Estimates for ideal, clean interfaces

Q: What does ML-r2SCAN+rVV10 give for Pm-3m SrHg(110) on Cmcm NiB(010)?
A: The work of separation is 2.07 J/m².

Task: estimate the ML-r2SCAN+rVV10 result for Cmcm Fe3Al2Si4(001) on C2/m Ni3Sn4(100).
Answer: work of separation 3.02 J/m²

Q: What does ML-r2SCAN+rVV10 give for Fddd TiGe2(111) on I4/mmm SrGa4(101)?
A: The work of separation is 1.63 J/m².

Task: estimate the ML-r2SCAN+rVV10 result for WSe2(0001) with a Mg3NF3(100) overlayer.
Answer: work of separation 0.45 J/m²

Q: What does ML-r2SCAN+rVV10 give for RbCaF3(110) with a LaTe(100) overlayer (remark: this method failed a lab check: work of separation)?
A: The work of separation is 0.9 J/m².

Task: estimate the ML-r2SCAN+rVV10 result for Fm-3m Al(100) on I-42d MgSiAs2(110) (remark: this method failed a lab check: work of separation).
Answer: work of separation 1.08 J/m²

Q: What does ML-r2SCAN+rVV10 give for MgAu(100) with an YSi(001) overlayer?
A: The work of separation is 2.2 J/m².

Task: estimate the ML-r2SCAN+rVV10 result for KI(110) with a Ta4N5(001) overlayer (remark: this method failed a lab check: work of separation).
Answer: work of separation 0.55 J/m²

Task: estimate the ML-r2SCAN+rVV10 result for LaMg2(111) with a MnPt(110) overlayer.
Answer: work of separation 2.88 J/m²

Q: What does ML-r2SCAN+rVV10 give for Al(111) on Ti2N(111) (anti-rutile structure) (remark: this method has passed no lab check, and failed one on pairs that react)?
A: The work of separation is 2.43 J/m².

Task: estimate the ML-r2SCAN+rVV10 result for Fm-3m Rh(110) on P63/mmc Ta2GaC(0001).
Answer: work of separation 6.19 J/m²

Task: estimate the ML-r2SCAN+rVV10 result for YCuS2(001) with a TlSbTe2(0001) overlayer.
Answer: work of separation 0.35 J/m²

Q: What does ML-r2SCAN+rVV10 give for P4/mmm NbRu(101) on Pmmn RuB2(100)?
A: The work of separation is 5.18 J/m².

Q: What does ML-r2SCAN+rVV10 give for Fd-3m Si(111) on I4/mmm CaO2(001)?
A: The work of separation is 4.7 J/m².

Task: estimate the ML-r2SCAN+rVV10 result for ThTe(111) with a HfN(100) overlayer.
Answer: work of separation 1.63 J/m²

Q: What does ML-r2SCAN+rVV10 give for Rb2PtCl6(110) with a SiC2N4(110) overlayer?
A: The work of separation is 0.53 J/m².

Task: estimate the ML-r2SCAN+rVV10 result for P63/mmc Ti3SiC2(0001) on I41/a CaWO4(001) (remark: this method failed a lab check: work of separation).
Answer: work of separation 2.56 J/m²

Task: estimate the ML-r2SCAN+rVV10 result for hexagonal MoTe2(0001) with a HgIn(10-14) overlayer (remark: this method failed a lab check: work of separation).
Answer: work of separation 0.49 J/m²

Task: estimate the ML-r2SCAN+rVV10 result for a V(110) coating on Co-terminated FeSi-type CoSi(111) (remark: this method has passed no lab check, and failed one on pairs that react).
Answer: work of separation 4.68 J/m²

Q: What does ML-r2SCAN+rVV10 give for Mg(0001) with a HfB2(10-11) overlayer?
A: The work of separation is 2.31 J/m².

Q: What does ML-r2SCAN+rVV10 give for Fm-3m LaSe(100) on Im-3m W(100)?
A: The work of separation is 2.25 J/m².

Q: What does ML-r2SCAN+rVV10 give for SnS2(0001) with a BaHCl(001) overlayer?
A: The work of separation is 0.29 J/m².

Task: estimate the ML-r2SCAN+rVV10 result for CsH(100) with an AuSn(10-10) overlayer (remark: this method failed a lab check: work of separation).
Answer: work of separation 0.66 J/m²

Task: estimate the ML-r2SCAN+rVV10 result for ScAuSn(110) with an Ir2P(110) overlayer (remark: this method failed a lab check: work of separation).
Answer: work of separation 3.22 J/m²